Estimates for ideal, clean interfaces

Compound, Functional, Remark, Ideal work of separation [J m-2]
BaMoO3 (110) on AuSn4 (001), ML-predicted r2SCAN+rVV10, -, 0.8
NbAs (101) on CdSnAs2 (100), ML-predicted r2SCAN+rVV10, this method failed a lab check: work of separation, 1.7
Pm-3m FeNi3(110) on Pm-3n Nb3Au(100), ML-predicted r2SCAN+rVV10, -, 4.5
LaZn5 (11-21) on Nb5B6 (010), ML-predicted r2SCAN+rVV10, -, 3.3
Fm-3m Rh(111) on Pm-3m ScAl3(110), ML-predicted r2SCAN+rVV10, -, 4.3
ZnTiO3 (0001) on K2O (111), ML-predicted r2SCAN+rVV10, -, 0.6
Zr2InN (0001) on PdAs2 (111), ML-predicted r2SCAN+rVV10, -, 3.8
InGaSb2 (001) [zincblende (100)] on AgCl (100), ML-predicted r2SCAN+rVV10, -, 0.7
Pm-3m YbHg(110) on I4/mmm In(001), ML-predicted r2SCAN+rVV10, -, 1.6
AgCl (100) on AlAs (100), ML-predicted r2SCAN+rVV10, -, 1.4
P63/mmc V2AlC(0001) on Pnma ZrPtGe(100), ML-predicted r2SCAN+rVV10, -, 4
P4/mmm NbRu(101) on Fm-3m GeTe(100), ML-predicted r2SCAN+rVV10, this method failed a lab check: work of separation, 2.5
Bi (01-15) on RbPrSe2 (10-11), ML-predicted r2SCAN+rVV10, this method failed a lab check: work of separation, 0.4
Fd-3m LaPt2(111) on Pm-3m ZrRh3(111), ML-predicted r2SCAN+rVV10, -, 3.9
AlN (0001)B on SiC (111)A [F-43m], ML-predicted r2SCAN+rVV10, -, 7.1
R-3m PdCoO2(0001) on P-3m1 La2O2S(01-11), ML-predicted r2SCAN+rVV10, this method failed a lab check: work of separation, 2